Machine-learning estimates, not calculations

ML-HSE06 predicts that Cu at an interstitial site as a nearest neighbour of the Mo-on-Ge substitution in rutile GeO2 has a binding energy (positive if they attract) (Mo_Ge(+2) + Cu_i(+1) → Mo_Ge–Cu_i(+3)) of -0.35 eV.
ML-HSE06 gives the C interstitial carrying total charge +2 in Si2N2O (space group Cmc21) (orthorhombic) a long-range migration barrier of 1.4 eV.
ML-predicted HSE06 predicts that Ba replacing a Hf atom next to Be at a Hf site in monoclinic HfO2 has a complex binding energy, Ba_Hf(-1) + Be_Hf(-2) → Ba_Hf–Be_Hf(-3) of 1.46 eV.
ML-predicted HSE06 gives P on Si's site next to S on C's site in 3C-SiC a binding energy (positive if they attract) (P_Si(+1) + S_C(+2) + 2 e⁻ → P_Si–S_C(+1)) of -0.18 eV.
estimated HSE06 predicts that the La_Ga-Ti_Ga complex in wurtzite GaN has a binding energy for all-neutral constituents of 0.19 eV.
ML-predicted HSE06 predicts that a single Sc atom replacing Al with Ge substituting for Al as its nearest neighbour in α-Al2O3 has a neutral-state association energy of 0.17 eV.
surrogate HSE06 predicts that a nearest-neighbor pair of phosphorus at an oxygen site and fluorine replacing an oxygen atom in HfZrO4 (space group Pc) (an ordered alloy) has a binding energy (positive if they attract) (F_O(+1) + P_O(-1) → F_O–P_O(0)) of 0.36 eV.
ML-HSE06 predicts that vacancy-mediated Hf diffusion in ZrO2 (space group P42/nmc) (tetragonal, on Zr's site, paired with a vacancy of Zr, charge -4) has a long-range migration barrier of 3.26 eV.
ML-HSE06 gives a complex of Ca at a Si site and an extra, interstitial F atom in α-quartz SiO2 (remark: shallow levels aren't counted) a transition level above valence band (-1/-2) of 3.5 eV.
ML-HSE06 gives a substitutional aluminum impurity next to a substitutional vanadium impurity in c-Si a pairing energy (n-type limit, E_F = E_c, > 0 is attractive) of 0.17 eV.
ML-HSE06 hybrid DFT gives substitutional vanadium adjacent to substitutional aluminum in cubic diamond (carbon) (remark: shallow levels aren't counted) a (+/0) thermodynamic transition level above the valence band edge of 1.21 eV.
surrogate r2SCAN predicts that mobile interstitial Pt in charge state +1 in zinc-blende BAs has a migration barrier of 1.25 eV.
ML-predicted HSE06 predicts that the La interstitial [+3] in CaF2 (space group Fm-3m) (fluorite-type) has a migration barrier of 2.71 eV.
ML-estimated HSE06 gives the nearest-neighbour configuration of substitutional F on the O site and Ca occupying one Sn site in rutile SnO2 a binding energy (positive if they attract) (Ca_Sn(-2) + F_O(+1) → Ca_Sn–F_O(-1)) of 1.49 eV.
ML-r2SCAN gives Mn atom at an interstitial site [+1] in CdTe (zinc-blende) an activation energy for migration of 0.48 eV.
ML-predicted HSE06 predicts that one Ba atom in place of a host W atom directly beside substitutional C on the S site in bulk 2H-WS2 (remark: shallow levels aren't counted) has a (0/-1) level measured from the valence band maximum of 0.69 eV.